Estimates, from a fitted model

Columns: ML-estimated band-gap energy [electronvolts]; ML-estimated formation enthalpy [eV atom⁻¹]
Ca3Na2O19Ta6: 4.13, -3.11
In6SnTe10: 0.95, -0.39
NbSe4Tb: 1.00, -1.34
CdCu2(PSe3)2: 1.80, -0.29
Cu2FO6Os: 1.63, -0.99
Te4Tl2Zn3: 1.39, -0.45
MgSn0.1Ge0.9N2: 3.82, -0.75
Al2Nd6S14Sn: 2.49, -1.92